Calculated results with some random noise added

## monoclinic HfO2, 1NN complex of an interstitial N atom with substitutional Si on the Hf site
approximate HSE06 results
remark: N_i can rearrange into a lower defect
pair binding energy (Si_Hf(0) + N_i(+3) → Si_Hf–N_i(+3)): 2.52 eV

## 4H-SiC (P63mc), F_i defect in the first coordination shell of Ge substituting for Si
approximate HSE06 results
binding energy with pair and constituents neutral: -0.13 eV